Machine-learning estimates, not calculations

gadolinium tantalate (010)/titanium dioxide (101) (I4₁/amd) interface; ML-predicted r2SCAN+rVV10; work of interfacial separation: 0.99 J m⁻²
chromium aluminum carbide (101̄0)/silver(110) interface; ML-predicted r2SCAN+rVV10; work of interfacial separation: 1.77 J m⁻²
erbium oxyselenide (0001)/gadolinium vanadate (100) interface; ML-predicted r2SCAN+rVV10; work of interfacial separation: 1 J m⁻²
hafnium disilicide (010)/BaAu₂P₄(001) interface; ML-predicted r2SCAN+rVV10 (remark: this method failed a lab check: work of separation); work of interfacial separation: 2.55 J m⁻²
ThGe(100)/calcium(100) interface; ML-predicted r2SCAN+rVV10; work of interfacial separation: 1.35 J m⁻²
boron arsenide (110)/Zr₃GeO₈(001) interface; ML-predicted r2SCAN+rVV10; work of interfacial separation: 1.35 J m⁻²
Ga₃PO₇(112̄0)/OsAl₂(001) interface; ML-predicted r2SCAN+rVV10; work of interfacial separation: 2.72 J m⁻²
aluminum nitride (101̄0)/cubic germanium telluride (100) interface; ML-predicted r2SCAN+rVV10; work of interfacial separation: 1.14 J m⁻²
Fm-3m Li2Te(111) on P-3m1 SrZn2P2(0001); ML-predicted r2SCAN+rVV10; work of interfacial separation: 0.55 J m⁻²
rhodium(100)/zinc tungstate (010) interface; ML-predicted r2SCAN+rVV10 (remark: this method failed a lab check: work of separation); work of interfacial separation: 1.19 J m⁻²
niobium(110) coating on potassium chloride (001); ML-predicted r2SCAN+rVV10 (remark: this method failed a lab check: a work of adhesion's change between two substrates); work of separation (WoS): 0.41 J m⁻²
zirconium monotelluride (101̄1)/magnesium hydride (110) interface; ML-predicted r2SCAN+rVV10 (remark: this method failed a lab check: work of separation); work of interfacial separation: 1.46 J m⁻²
MnPd(110)/HfMo₂(111) interface; ML-predicted r2SCAN+rVV10; work of interfacial separation: 4 J m⁻²
V(110) on BN(0001) (layered boron nitride structure); ML-predicted r2SCAN+rVV10 (remark: this method failed its lab check); work of separation (WoS): 1.14 J m⁻²
Pm-3n Cr3Si(110) on P-4m2 Si3Ge(112) [diamond structure (110)]; ML-predicted r2SCAN+rVV10 (remark: this method failed a lab check: work of separation); work of interfacial separation: 4.6 J m⁻²
body-centered cubic tungsten(100)/bismuth ruthenate (100) interface; ML-predicted r2SCAN+rVV10; work of interfacial separation: 4.38 J m⁻²
chromium dioxide (110)/RbHoS₂(101̄4) interface; ML-predicted r2SCAN+rVV10 (remark: this method failed a lab check: work of separation); work of interfacial separation: 0.93 J m⁻²
P4132 Mo3Al2C(110) on Pm-3m KTaO3(110); ML-predicted r2SCAN+rVV10 (remark: this method failed a lab check: work of separation); work of interfacial separation: 1.82 J m⁻²
rhodium monotelluride (101̄1)/zinc silicon arsenide (110) interface; ML-predicted r2SCAN+rVV10 (remark: this method failed a lab check: work of separation); work of interfacial separation: 1.6 J m⁻²
PdCoO₂(011̄5)/palladium(100) interface; ML-predicted r2SCAN+rVV10; work of interfacial separation: 2.82 J m⁻²
disilicon dinitride oxide (100)/potassium hexafluorosilicate (111) interface; ML-predicted r2SCAN+rVV10; work of interfacial separation: 0.29 J m⁻²
indium(001)/hexagonal cadmium sulfide (101̄0) interface; ML-predicted r2SCAN+rVV10 (remark: this method failed a lab check: work of separation); work of interfacial separation: 0.61 J m⁻²
niobium(110) coating on Ta-terminated tungsten carbide-type tantalum nitride (101̄1); ML-predicted r2SCAN+rVV10 (remark: this method has passed no lab check, and failed one on pairs that react); work of separation (WoS): 4.58 J m⁻²
Pm-3m ZrRh3(110) on Pm-3m MgAg(110); ML-predicted r2SCAN+rVV10; work of interfacial separation: 3.3 J m⁻²